# Learned estimates of DFT results (not first-principles results)

C₆H₄CuN₆O₄ (C2/m) / ML-r2SCAN+rVV10 / electron density of states mass 16.4 m_e
SrAlGaF8 (P-3) / ML-DFT-r2SCAN / electron density of states mass 0.58 m_e
Zn₂SbCO₆ (C2/c) / ML-r2SCAN+U / electron density of states mass 4.1 m_e
SrCu₃GeN₄ (I4₁/a) / ML-DFT-r2SCAN / electron density of states mass 1.62 m_e
(NH₄)₂Te₅ (P2₁/c) / ML-r2SCAN+rVV10 / electron density of states mass 1.14 m_e
Sr₂HI₂F (P2₁/c) / ML-DFT-r2SCAN / electron density of states mass 0.98 m_e
Sr3NiTa2O9 (P-3m1) / ML-r2SCAN+U / electron density of states mass 1.57 m_e
Fr₄Br₃I (Pm3̄m) / ML-r2SCAN+rVV10 / electron density of states mass 0.33 m_e